Machine-learning estimates, not calculations

film of SrCuAs(0001) (P6_3/mmc) on K2S3(110) (Cmc2_1) by surrogate r2SCAN+rVV10 → work of interfacial separation 1.01 J/m2
film of YSe(100) (Fm-3m) on ZrO2(001) (P4_2/nmc) by surrogate r2SCAN+rVV10 (remark: this method failed a lab check: work of separation) → work of interfacial separation 1.06 J/m2